Surrogate-model predictions

{"formula": "sinoite (Si2N2O)", "case": "Hf-S pair (Hf_Si–S_N)", "xc": "ML-estimated HSE06", "remark": "shallow levels aren't counted", "(1-/1+) CTL above the VBM [eV]": 4.63}
{"formula": "monoclinic Ga1 In1 O4 Zn1", "sg": "P2/m, monoclinic", "case": "Ge-Sb pair (Ge_In–Sb_In), an ordered alloy", "xc": "ML-HSE06", "pair binding energy (energy released on pairing) for Ge_In (q = +1) + Sb_In (q = +2) -> (Ge_In-Sb_In) (q = +3) [eV]": -0.6}
{"formula": "cubic ZnTe", "case": "B on Zn's site next to a vacancy of Zn", "xc": "ML-predicted HSE06", "remark": "shallow levels aren't counted", "(0/1+) CTL above the VBM [eV]": 0.08}
{"formula": "Si-I", "case": "Cr-Ni pair (Cr_i–Ni_i)", "xc": "ML-predicted HSE06", "pair binding energy (energy released on pairing) for p-type limit, E_F = E_v [eV]": 0.22}
{"formula": "3C-SiC", "case": "Cu–vacancy pair moving on the C sublattice, charge state +1", "xc": "ML-r2SCAN", "migration barrier [eV]": 4.56}
{"formula": "zincblende SiGe", "case": "Sn-vacancy pair (Sn_Ge–V_Si), an ordered alloy", "xc": "ML-predicted HSE06", "remark": "shallow levels aren't counted", "(2-/1-) CTL above the VBM [eV]": 0.81}
{"formula": "wurtzite AlN", "sg": "P63mc, hexagonal", "case": "Mn-Si pair (Mn_Al–Si_Al)", "xc": "estimated HSE06", "remark": "shallow levels aren't counted", "(1+/2+) CTL above the VBM [eV]": 0.78}
{"formula": "rutile GeO2", "sg": "P42/mnm, tetragonal", "case": "La-Mg pair (La_Ge–Mg_Ge)", "xc": "ML-HSE06", "pair binding energy (energy released on pairing) for La_Ge (q = -1) + Mg_Ge (q = -1) -> (La_Ge-Mg_Ge) (q = -2) [eV]": 0.36}
{"formula": "rhombohedral LaAlO3", "case": "diffusion of interstitial H, charge state +1", "xc": "ML-estimated r2SCAN", "migration barrier [eV]": 0.5}
{"formula": "monoclinic Hf1 O4 Zr1", "sg": "Pc, monoclinic", "case": "As-Ga pair (As_O–Ga_Hf), an ordered alloy", "xc": "surrogate HSE06", "pair binding energy (energy released on pairing) for As_O (q = +7) + Ga_Hf (q = -1) -> (As_O-Ga_Hf) (q = +6) [eV]": 2.9}
{"formula": "theta-Al2O3", "case": "As-Ni pair (As_Al–Ni_i)", "xc": "ML-HSE06", "pair binding energy (energy released on pairing) for As_Al (q = 0) + Ni_i (q = +1) -> (As_Al-Ni_i) (q = +1) [eV]": 0.74}
{"formula": "m-ZrO2", "case": "F-Ni pair (F_i–Ni_i)", "xc": "ML-estimated HSE06", "pair binding energy (energy released on pairing) for F_i (q = -1) + Ni_i (q = -1) -> (F_i-Ni_i) (q = -2) [eV]": 0.22}
{"formula": "alpha-SnO", "sg": "P4/nmm", "case": "Mg on Sn's site next to Ta on Sn's site", "xc": "ML-estimated HSE06", "pair binding energy (energy released on pairing) for Mg_Sn (q = 0) + Ta_Sn (q = +1) -> (Mg_Sn-Ta_Sn) (q = +1) [eV]": 0.1}
{"formula": "zincblende AlAs", "sg": "F-43m, cubic", "case": "Mo-Fe pair (Mo_Al–Fe_i)", "xc": "ML-estimated HSE06", "remark": "shallow levels aren't counted", "(1+/2+) CTL above the VBM [eV]": 0.51}
{"formula": "hexagonal GaN", "case": "B-Br pair (B_Ga–Br_N)", "xc": "surrogate HSE06", "remark": "shallow levels aren't counted", "(0/2+) CTL below the CBM [eV]": 0.37}
{"formula": "monoclinic HfO2", "sg": "P21/c", "case": "As on Hf's site next to W on Hf's site", "xc": "surrogate HSE06", "remark": "shallow levels aren't counted", "(0/2+) CTL above the VBM [eV]": 3.06}
{"formula": "C54 TiSi2", "case": "Fe–vacancy pair moving on the Si sublattice", "xc": "ML-estimated r2SCAN", "migration barrier [eV]": 1.14}
{"formula": "β-Ga2O3", "sg": "C2/m", "case": "C on O's site next to P on O's site", "xc": "estimated HSE06", "remark": "shallow levels aren't counted", "(1-/1+) CTL above the VBM [eV]": 2.83}
{"formula": "zincblende GaP", "sg": "F-43m, cubic", "case": "K-N pair (K_Ga–N_P)", "xc": "ML-HSE06", "remark": "shallow levels aren't counted", "(2-/1-) CTL above the VBM [eV]": 0.89}
{"formula": "Cu2O", "sg": "Pn-3m", "case": "C on O's site next to interstitial Na", "xc": "ML-predicted HSE06", "pair binding energy (energy released on pairing) for neutral pair from neutral constituents [eV]": 1.95}
{"formula": "rutile SnO2", "case": "diffusion of interstitial Mo, charge state +6", "xc": "ML-estimated HSE06", "migration barrier [eV]": 1.34}
{"formula": "hexagonal La2O3", "sg": "P-3m1", "case": "Mg on La's site next to interstitial O", "xc": "estimated HSE06", "pair binding energy (energy released on pairing) for Mg_La (q = -1) + O_i (q = 0) -> (Mg_La-O_i) (q = -1) [eV]": 0.33}
{"formula": "orthorhombic YF3", "case": "diffusion of interstitial S, charge state -2", "xc": "ML-predicted HSE06", "migration barrier [eV]": 1.01}
{"formula": "zincblende BAs", "case": "diffusion of interstitial O, charge state -2", "xc": "ML-HSE06", "migration barrier [eV]": 1.79}
{"formula": "anatase TiO2", "sg": "I41/amd", "case": "Mo on Ti's site next to Zn on Ti's site", "xc": "ML-estimated HSE06", "pair binding energy (energy released on pairing) for Mo_Ti (q = +2) + Zn_Ti (q = -2) -> (Mo_Ti-Zn_Ti) (q = 0) [eV]": 0.6}
{"formula": "quartz (SiO2)", "sg": "P3221, trigonal", "case": "K-K pair (K_i–K_i)", "xc": "estimated HSE06", "pair binding energy (energy released on pairing) for E_F = E_v + E_g/2 [eV]": -0.95}
{"formula": "tetragonal O4 Si1 Zr1", "sg": "I41/amd, tetragonal", "case": "Nb-Sc pair (Nb_Si–Sc_Zr)", "xc": "surrogate HSE06", "remark": "shallow levels aren't counted", "(2-/1-) CTL above the VBM [eV]": 5.87}
{"formula": "bixbyite Sc2O3", "case": "diffusion of interstitial Ta, charge state +5", "xc": "surrogate r2SCAN", "migration barrier [eV]": 2.51}
{"formula": "zincblende InP", "case": "diffusion of interstitial Hf, charge state +1", "xc": "surrogate r2SCAN", "migration barrier [eV]": 1.53}
{"formula": "zincblende GaAs", "case": "Ba-Nb pair (Ba_Ga–Nb_Ga)", "xc": "ML-HSE06", "pair binding energy (energy released on pairing) for Ba_Ga (q = -1) + Nb_Ga (q = +2) -> (Ba_Ga-Nb_Ga) (q = +1) [eV]": 0.7}
{"formula": "2H-WSe2", "case": "complex formed by a Ti-for-W substitution and vanadium at an interstitial site", "xc": "estimated HSE06", "remark": "shallow levels aren't counted", "(0/1+) CTL below the CBM [eV]": 1.29}
{"formula": "tetragonal SrTiO3", "case": "Hf-Mo pair (Hf_Sr–Mo_Ti)", "xc": "surrogate HSE06", "remark": "shallow levels aren't counted", "(3+/4+) CTL above the VBM [eV]": 2.67}